Values estimated by a neural network for possibly hypothetical materials

| formula | space group | functional | result |
|---|---|---|---|
| CaSn₂Ni₄Ga₂ | C2/m, #12 | ML-DFT-r2SCAN | reflectivity at 650 nm 55.2 % |
| AgCuIn₂S₄ | I4̄2m, #121 | ML-DFT-HSE06 | electronic polarizability volume 28.2 Å³ per formula unit |
| Rb₂PuS₃ | C2/m, #12 | ML-DFT-HSE06 | index of refraction (n) 2.18 |
| TiMnRu | Imma, #74 | ML-DFT-r2SCAN | imaginary part of the dielectric constant due to interband transitions at 0.75 eV 54 |